Calculated results with some random noise added

alpha-Al2O3 in #167, complex formed by C at the O position and a missing O atom (CO–VO) / approximate HSE06 / binding energy Eb (Fermi level in the middle of the gap, energy cost of separating the pair): 1.59 eV
HfZrO4 in #7, complex formed by Mg at the Hf position and Y at the Hf position (MgHf–YHf), an ordered alloy / approximate HSE06 (remark: Mg_Hf–Y_Hf can rearrange into a lower defect; the host may rearrange around Mg_Hf(+1); a lower state of Mg_Hf(+1) may be missing) / binding energy Eb ((Mg_{Hf}–Y_{Hf})[0] formed from Mg_{Hf}[+] + Y_{Hf}[-], energy cost of separating the pair): 1.09 eV
zincblende InP in #216, complex formed by N at the P position and S at the P position (NP–SP) / approximate HSE06 / binding energy Eb ((N_{P}–S_{P})[+] formed from N_{P}[0] + S_{P}[+], energy cost of separating the pair): -0.14 eV
α-quartz SiO2 in P3221, P on Si's site next to S on O's site / approximate HSE06 / double donor level (2+/+) above Ev: -0.08 eV
zircon-type HfSiO4, complex formed by N at the O position and a Si antisite on the Hf site (NO–SiHf) / approximate HSE06 / binding energy Eb ((N_{O}–Si_{Hf})[2-] formed from N_{O}[-] + Si_{Hf}[-], energy cost of separating the pair): 0.85 eV
ZnSe in F-43m, Al migration by the vacancy mechanism, zinc-blende, on Zn's site, paired with a vacancy of Zn, charge -1 / approximate r2SCAN / energy barrier for three-dimensional migration: 1.35 eV
GaP in F-43m, As migration by the vacancy mechanism, zinc-blende, on P's site, paired with a vacancy of P, charge -1 / approximate HSE06 / energy barrier for three-dimensional migration: 2.69 eV
2H-MoS2, complex formed by P at the S position and a missing Mo atom (PS–VMo) / approximate HSE06 (remark: P_S–v_Mo(0) can rearrange into a lower defect; P_S–v_Mo can rearrange into a lower defect) / binding energy Eb ((P_{S}–v_{Mo})[0] formed from P_{S}[-] + v_{Mo}[0] + h⁺, energy cost of separating the pair): 2.13 eV
baddeleyite-type HfO2, complex formed by F at the O position and Y at the Hf position (FO–YHf) / approximate HSE06 / binding energy Eb ((F_{O}–Y_{Hf})[0] formed from F_{O}[+] + Y_{Hf}[-], energy cost of separating the pair): 0.4 eV
cubic diamond (C), complex formed by B on a lattice site and N on a lattice site (BC–NC) / approximate HSE06 / acceptor ionization energy (0/-): 5.13 eV
zincblende GaAs, complex formed by Be at the Ga position and a missing As atom (BeGa–VAs) / approximate HSE06 (remark: v_As can rearrange into a lower defect) / binding energy Eb ((Be_{Ga}–v_{As})[0] formed from Be_{Ga}[-] + v_{As}[+], energy cost of separating the pair): 0.8 eV
diamond-cubic Ge, complex formed by Si on a lattice site and Si on a lattice site (SiGe–SiGe) / approximate HSE06 / binding energy Eb (Fermi level at the conduction band minimum, energy cost of separating the pair): -0.17 eV
tetragonal SrTiO3 in I4/mcm, Mg on Ti's site next to Nb on Ti's site / approximate HSE06 (remark: sensitive to the host's soft mode; the perfect host can distort, which the reference lacks) / binding energy Eb ((Mg_{Ti}–Nb_{Ti})[-] formed from Mg_{Ti}[2-] + Nb_{Ti}[+], energy cost of separating the pair): 0.07 eV
zincblende ZnTe, complex formed by a missing Zn atom and a H interstitial defect (v_{Zn}–H_{i}) / approximate HSE06 (remark: v_Zn–H_i(-3) is lower with its parts further apart) / transition level (-/3-) above Ev: 2.33 eV
α-GaN, complex formed by C at the Ga position and S at the N position (CGa–SN) / approximate HSE06 (remark: the host may rearrange around C_Ga–S_N(0)) / binding energy Eb (neutral defects, energy cost of separating the pair): 1.3 eV
hexagonal BN, complex formed by Al at the B position and C at the B position (AlB–CB) / approximate HSE06 / binding energy Eb ((Al_{B}–C_{B})[+] formed from Al_{B}[0] + C_{B}[+], energy cost of separating the pair): -0.05 eV